Estimates, from a fitted model

# ML-estimated volume per atom [Å³]; ML-estimated bulk modulus [gigapascals]; ML-estimated highest phonon frequency [cm⁻¹]; ML-estimated shear modulus [GPa]; ML-estimated fusion temperature [K]
TbRbO2 = 17.32 86 464 51 2107
CeCa3B = 33.7 26.0 351 13 1087
SrPtF6 = 14.33 25.6 620 13 815
K6Fe2C4SeO16 = 13.82 47.8 1417 22 925
Cu2Pr3Sb3O14 = 12.80 135 749 64 1675
CoLu2BaO5 (space group Pnma) = 13.44 138 737 69 2160
AgSe3Cl (space group Pmna) = 25.3 21.0 290 8 540
LiCoC2H6PO4 = 9.43 31.0 3141 16 645
Cu2NdBaO5 (space group Pmmm) = 13.08 115 596 65 1645
Rb2Ga6Ge3Te14 (space group P-3m1) = 33.0 21.1 267 12 891
Hg2TlPrBa2S7 = 26.6 41.1 351 20 1244
AlRbSiO4 = 15.14 54 1060 34 1587
C7H8CuBr0.03I0.97N2O (space group P-1) = 11.68 12.1 3529 6.4 525
Na5P3O9.2Se0.8 (space group C2/c) = 13.73 47.2 1136 24 1058
N2ClO3 = 15.75 8.4 1752 5.5 239
Cu2Ba3Ce = 40.6 15.0 143 7.4 811